Surrogate-model predictions

- silicon, nearest-neighbour configuration of Ag at a site normally held by Si and a single O interstitial: estimated HSE06 neutral-state association energy 0.5 eV